# Machine-learning estimates for known or invented materials (not calculations)

1. amorphous Sn-In-B-Zn-O (cation ratio Sn:In:B:Zn = 34:33:17:16): ML-r2SCAN+rVV10 (remark: a learned potential made the glass) mass density 6.05 g cm⁻³
2. Hf₂NiZr (P4/mmm): ML-r2SCAN meta-GGA estimated band gap 0.00 eV
3. amorphous germanium-antimony-tellurium-selenium (47 at.% Ge, 19 at.% Sb, 17 at.% Te and 17 at.% Se): ML-r2SCAN+D3 (remark: a learned potential made the glass) formation energy 0.01 eV/atom
4. Ba₃Ge₂O₇ (Cmc2₁), Ga-for-Ge substitution: an ML model of the study of a defect (r2SCAN, against HSE06's band edges) (remark: further charges may be stable) defect formation energy for a midgap Fermi level, minimized over the allowed atomic chemical potentials -0.03 eV